Within ML-DFT (r2SCAN), Sc4IrPt2 [R-3m] is found to have a shear modulus G of 56 GPa.
Within ML-DFT (r2SCAN), the divanadium carbide/boron phosphide (110) interface is found to have an interfacial energy of 1.99 J m⁻².
Within ML-hybrid DFT (HSE06), AlTi2O5F [I4/m] is found to have a high-frequency relative permittivity of 3.90.
Within ML-r2SCAN+rVV10, the nickel(111)–tantalum hemicarbide (01−11) (anti-CdI2 structure) interface (remark: this method failed a lab check) is found to have an interfacial work of separation of 4.34 J m⁻².